Learned estimates of DFT results for known or invented materials (not calculations).

[ML-DFT-HSE06] BaSc2Te4 [Pnma], oxygen at the tellurium position (remark: further charges may be stable): transition level below conduction band (+1/0) = 1.3 eV
[ML-r2SCAN+rVV10 with HSE06 band edges] P [Cmce], interstitial hydrogen (remark: further charges may be stable): transition level below conduction band (+1/0) = 0.1 eV
[ML-DFT-HSE06] C36H34N4O4 [P-1], oxygen self-interstitial (remark: further charges may be stable): transition level below conduction band (+1/0) = 2.9 eV
[ML-DFT-HSE06] V2O5 [Pmmn], interstitial hydrogen (remark: further charges may be stable): transition level below conduction band (+1/0) = 0.9 eV
[ML-r2SCAN with HSE06 band edges] Ca3BiN [Pm-3m], Sr on Ca's site (remark: further charges may be stable): transition level below conduction band (+1/0) = 1.2 eV
[ML-DD-RSH-CAM] Y3GaS6 [Cmc21], Zr on Y's site (remark: further charges may be stable): transition level below conduction band (+1/0) = 0.7 eV
[ML-r2SCAN+rVV10 with HSE06 band edges] Mg3TeSe2 [Cc], interstitial Se (remark: further charges may be stable): transition level below conduction band (+1/0) = 2.7 eV
[ML-r2SCAN+rVV10 with HSE06 band edges] ordered Mg0.25Cd0.75Se [P-43m], manganese at the magnesium position (remark: further charges may be stable): transition level below conduction band (+1/0) = 2.0 eV